Compound	Symmetry	Functional	Result
Li3OsH7	Cm	ML-r²SCAN	ε_inf 3.7
MgV2O5	Cmcm	ML-r2SCAN+U and HSE06	ε_inf 3.4
Al4TeWO12	Pm	ML-HSE06	ε_inf 3.6
La(N3)2	P21/m	ML-r²SCAN	ε_inf 3.9
SrMg2Fe4Co2O12	P4_122	ML-HSE06	ε_inf 4.7
Ba3Si3Sn2Se4S7	Pnma	ML-r²SCAN	electronic part of the relative permittivity at the r²SCAN level 5.6
Ba8Ca3V6Mo3O34	Fm-3m	ML-HSE06	ε_inf 4.3
Sr2CoO4	P21/c	ML-r2SCAN+U+rVV10 and HSE06	ε_inf 4.0